These calculated values have been blurred a little, so none is exact

approximate HSE06 predicts that C on O's site next to La on Hf's site in monoclinic HfO2 (space group P21/c) has a pair binding energy for a Fermi level at the conduction band's bottom of -1.17 eV.